Machine-learning estimates, not calculations

* diamond cubic elemental silicon (Fd-3m), Al_Si-Ba_Si associate: estimated HSE06 hybrid DFT binding energy (positive if they attract) (Al_Si(-1) + Ba_Si(+2) + h⁺ → Al_Si–Ba_Si(+2)) 1.67 eV
* m-hafnium(IV) oxide, F_i-N_i associate: surrogate HSE06 hybrid DFT binding energy (positive if they attract) (F_i(-1) + N_i(+1) → F_i–N_i(0)) 1.02 eV
* sapphire (aluminum(III) oxide), I_O-Y_Al associate: ML-predicted HSE06 hybrid DFT binding energy (positive if they attract) (between neutral defects) 0.66 eV